Machine-learning estimates, not calculations

## BN (F-43m), complex of a zinc atom occupying a boron site and a hydrogen atom at an interstitial site
surrogate HSE06 results
binding energy (positive if they attract) (Fermi level at the conduction band's bottom): -0.23 eV

## 4H-SiC (P63mc), 1NN complex of W occupying one Si site with substitutional S on the C site
ML-estimated HSE06 results
remark: shallow levels aren't counted
+1/0 charge-state transition energy above the VBM: 2.68 eV

## monoclinic HfO2, Zr at a Hf site paired with a Hf_i interstitial
ML-estimated HSE06 results
remark: shallow levels aren't counted
+3/+2 level, VBM-referenced: 3.75 eV

## wurtzite GaN, V_Ga vacancy paired with a Be_i interstitial
ML-HSE06 results
binding energy with pair and constituents neutral: 7.86 eV